Estimates for ideal, clean interfaces

{"compound": "Sn(100) on Si₃N₄(10−10) (β-silicon nitride structure)", "method": "ML-r2SCAN+rVV10", "remark": "this method failed its lab check", "work of separation W_sep [J/m^2]": 1.04}
{"compound": "Fm-3m Pd(110) on Fddd Ag2SO4(011)", "method": "ML-r2SCAN+rVV10", "remark": "this method failed a lab check: work of separation", "work of separation W_sep [J/m^2]": 1.63}
{"compound": "P6/mmm NbB2(11-20) on Pcca BiGaO3(010)", "method": "ML-r2SCAN+rVV10", "remark": "this method failed a lab check: work of separation", "work of separation W_sep [J/m^2]": 0.82}
{"compound": "Ca(001) on Si₃N₄(10−10) (α-silicon nitride structure)", "method": "ML-r2SCAN+rVV10", "remark": "this method failed its lab check", "work of separation W_sep [J/m^2]": 2.82}
{"compound": "rhombohedral LiCoO₂(0001) covered by fcc Pt(100)", "method": "ML-r2SCAN+rVV10", "remark": "this method failed a lab check: work of separation", "work of separation W_sep [J/m^2]": 1.24}
{"compound": "trigonal TiS₂(0001) covered by monoclinic ZrTe₃(001)", "method": "ML-r2SCAN+rVV10", "remark": "this method failed a lab check: work of separation", "work of separation W_sep [J/m^2]": 0.3}
{"compound": "tetragonal MoO₂(100) covered by hexagonal Sc₅Ge₃(10-10)", "method": "ML-r2SCAN+rVV10", "work of separation W_sep [J/m^2]": 3.29}
{"compound": "P63/mmc Zn(0001) on Pnma PtGe(011)", "method": "ML-r2SCAN+rVV10", "work of separation W_sep [J/m^2]": 1.46}
{"compound": "Pm-3m HoTl(100) on Pnnm FeP2(010)", "method": "ML-r2SCAN+rVV10", "remark": "this method failed a lab check: work of separation", "work of separation W_sep [J/m^2]": 3.13}
{"compound": "cubic MgAl₂O₄(110) covered by cubic ScAl₃(110)", "method": "ML-r2SCAN+rVV10", "remark": "this method failed a lab check: work of separation", "work of separation W_sep [J/m^2]": 1.68}
{"compound": "hexagonal CaAgP(10-10) covered by cubic Fe(110)", "method": "ML-r2SCAN+rVV10", "remark": "this method failed a lab check: work of separation", "work of separation W_sep [J/m^2]": 2.83}
{"compound": "P63/mmc MnBi(10-10) on I4/mmm TaNi2(112)", "method": "ML-r2SCAN+rVV10", "work of separation W_sep [J/m^2]": 2.5}
{"compound": "zircon-type TaBO₄(110) covered by orthorhombic V₂MoO₈(010)", "method": "ML-r2SCAN+rVV10", "work of separation W_sep [J/m^2]": 1.09}
{"compound": "cubic TmMg(100) covered by cubic TiRu(111)", "method": "ML-r2SCAN+rVV10", "work of separation W_sep [J/m^2]": 3.96}
{"compound": "Sc(0001) on MoSi₂(110) (molybdenum disilicide structure)", "method": "ML-r2SCAN+rVV10", "remark": "this method has passed no lab check, and failed one on pairs that react", "work of separation W_sep [J/m^2]": 3.49}
{"compound": "tetragonal SrS₂(112) covered by orthorhombic YSi(010)", "method": "ML-r2SCAN+rVV10", "remark": "this method failed a lab check: work of separation", "work of separation W_sep [J/m^2]": 1.73}
{"compound": "tetragonal AlGaAs₂(100) [zincblende (110)] covered by orthorhombic LaScO₃(100)", "method": "ML-r2SCAN+rVV10", "work of separation W_sep [J/m^2]": 1.92}
{"compound": "c-BN(100) covered by orthorhombic SrCO₃(101)", "method": "ML-r2SCAN+rVV10", "work of separation W_sep [J/m^2]": 1.38}
{"compound": "orthorhombic La₃TaO₇(001) covered by antifluorite Ir₂P(110)", "method": "ML-r2SCAN+rVV10", "remark": "this method failed a lab check: work of separation", "work of separation W_sep [J/m^2]": 1.73}
{"compound": "hexagonal LaCu₂(10-11) covered by cubic FeRh(111)", "method": "ML-r2SCAN+rVV10", "work of separation W_sep [J/m^2]": 2.98}
{"compound": "Fd-3m LaPt2(111) on P-6m2 TaN(10-10)", "method": "ML-r2SCAN+rVV10", "work of separation W_sep [J/m^2]": 2.35}
{"compound": "cubic GaAs(100) covered by cubic YPt₃(100)", "method": "ML-r2SCAN+rVV10", "remark": "this method failed a lab check: work of separation", "work of separation W_sep [J/m^2]": 3.43}
{"compound": "Mo(110) on LaInO₃(001) (orthorhombic perovskite structure)", "method": "ML-r2SCAN+rVV10", "remark": "this method failed a lab check: a work of adhesion's change between two substrates", "work of separation W_sep [J/m^2]": 2.58}
{"compound": "cubic HfPdSn(100) covered by cubic InAs(100)", "method": "ML-r2SCAN+rVV10", "work of separation W_sep [J/m^2]": 2.47}
{"compound": "tetragonal AuI(001) covered by β-Mo₂N(001)", "method": "ML-r2SCAN+rVV10", "remark": "this method failed a lab check: work of separation", "work of separation W_sep [J/m^2]": 1.02}
{"compound": "cubic ZnSe(111)B covered by fcc Pd(111)", "method": "ML-r2SCAN+rVV10", "remark": "this method failed a lab check: work of separation", "work of separation W_sep [J/m^2]": 1.62}
{"compound": "Heusler Co₂FeGa(100) covered by tetragonal MnPd(001)", "method": "ML-r2SCAN+rVV10", "work of separation W_sep [J/m^2]": 5.12}
{"compound": "oP₁₀-CrB₄(100) covered by monoclinic Co₂Al₉(001)", "method": "ML-r2SCAN+rVV10", "work of separation W_sep [J/m^2]": 4.51}
{"compound": "Fm-3m DyH2(111) on P6/mmm ZrB2(10-11)", "method": "ML-r2SCAN+rVV10", "work of separation W_sep [J/m^2]": 2.17}
{"compound": "rock-salt HoS(100) covered by hexagonal SrPd₅(10-10)", "method": "ML-r2SCAN+rVV10", "work of separation W_sep [J/m^2]": 2.4}
{"compound": "fcc Al(100) covered by fluorite-type PrH₂(111)", "method": "ML-r2SCAN+rVV10", "work of separation W_sep [J/m^2]": 1.37}
{"compound": "Ag(001) on MoSi₂(110) (molybdenum disilicide structure)", "method": "ML-r2SCAN+rVV10", "remark": "this method has passed no lab check, and failed one on pairs that react", "work of separation W_sep [J/m^2]": 2.23}